Machine-learning estimates, not calculations

With ML-estimated r2SCAN, we obtain for Sn_Au–V_Au pair in Au (fcc) a long-range migration barrier of 0.71 eV.
Calculations on substitutional Ge on the Be sublattice diffusing with a Be vacancy carrying total charge 0 in BeO (P63mc) (wurtzite) with ML-r2SCAN yield an activation energy for migration of 2.67 eV.
Calculations on the 0 state of interstitial Ni atoms in SrTiO3 (tetragonal) with ML-predicted r2SCAN yield a migration barrier of 1.31 eV.
With ML-predicted r2SCAN, we obtain for Hf atom at an interstitial site, q = +2 in LaAlO3 (rhombohedral) a migration barrier of 1.77 eV.